triclinic GaO2 (#1) | ML-r2SCAN and r2SCAN+rVV10 | static relative permittivity 9.8
TaN(100) contact to 1L WSSe (S side down) | ML-r2SCAN+rVV10 | rigid work of separation 1.47 J/m^2
V15TiFe4 (P4/mmm) | ML-DFT-r2SCAN | plasma energy 4.18 eV
hexagonal Ba15PoS14 (#194), neutral S vacancy, at the S-rich extreme | ML-DFT-r2SCAN | E_form 5.06 eV
tetragonal Ag3SiSe4 (#121) | ML-r2SCAN+rVV10, from the Fermi surface | average plasma frequency 2.16 eV
Pbcm PbO(100)/R-3 MgPdF6(0001) interface | ML-r2SCAN+rVV10 with HSE06 band edges | barrier height for holes going from PbO to MgPdF6 3.10 eV
tetragonal Zr3Mo3OsBe2(001) slab (#95) | ML-DFT-r2SCAN | surface energy γ 2.58 J/m^2
Cu(111) on top of Si-terminated X1 oxyorthosilicate-structured La2SiO5(010) | ML-r2SCAN+rVV10 with HSE06 band edges | Schottky barrier to the conduction band 2.31 eV
triclinic Mg4TiB4O12 (#1) | ML-HSE06 with spin-orbit coupling where it matters, over all directions | effective mass of electrons 14.5 mₑ
In0.625Al0.375P/Al0.5Ga0.5As0.8125Sb0.1875 interface on GaP(001) | ML-HSE06 + spin-orbit coupling (remark: this method failed a lab check) | barrier height for electrons going from In0.625Al0.375P to Al0.5Ga0.5As0.8125Sb0.1875 0.03 eV
amorphous Al61Hf21La13Si5 oxide | ML-DFT-r2SCAN (remark: a learned potential made the glass) | ε(0) 12.7
cubic TmHf3O3N3 (#199), O antisite on the Hf site | ML-DD-RSH-CAM (remark: further charges may be stable; 4f levels left out) | E(1+/0) - E_VBM 1.40 eV
orthorhombic Y2MnB10 (#55) | ML-DFT-r2SCAN | plasma energy 2.23 eV
amorphous Zr82La18 | ML-DFT-r2SCAN (remark: a learned potential made the glass) | E_form 0.16 eV atom⁻¹
tetragonal CaSiN(001) slab (#129) | ML-r2SCAN+rVV10 | WF 2.22 eV
tetragonal HoPt2Au2(101) slab (#129) | ML-DFT-r2SCAN | WF 4.62 eV
a-SiO2/a-HfO2 interface with Pm–C oxide interlayer (cation ratio 75:25) | ML-DFT-r2SCAN (remark: a learned potential made the glass; this method failed a lab check; the HfO2 is largely crystalline) | ΔVt -0.511 V
monoclinic Sr5Mg4 (#12) | ML-DFT-r2SCAN | plasma energy 2.98 eV
triclinic ordered Mg0.5Zn0.5Hg2S2O (#2) | ML-DFT-r2SCAN | enthalpy of formation -0.78 eV atom⁻¹
R-3m Bi4Te3(10-11) covered by Fm-3m PrH2(111), coincidence cell 2 | ML-r2SCAN+rVV10 with HSE06 band edges (remark: this method failed a lab check; 4f levels left out) | Schottky barrier to the conduction band -0.09 eV
R-3m Sr3V2O8(01-15) covered by P6222 TaGe2(0001) | ML-r2SCAN+rVV10 with HSE06 band edges (remark: this method failed a lab check) | Schottky barrier to the conduction band 0.91 eV
Al0.5Ga0.5As0.625P0.375/AlAs interface on GaAs(001) | ML-HSE06 + spin-orbit coupling (remark: this method failed a lab check) | barrier height for holes going from Al0.5Ga0.5As0.625P0.375 to AlAs 0.18 eV
Al0.25Ga0.75As/GaAs0.3125P0.6875 on GaAs(001) | ML-HSE06 + spin-orbit coupling (remark: this method failed a lab check) | barrier height for electrons going from Al0.25Ga0.75As to GaAs0.3125P0.6875 0.00 eV
amorphous Si93La7 oxynitride with 17% N | ML-DFT-HSE06 (remark: a learned potential made the glass) | estimated electronic gap counting tail states 4.76 eV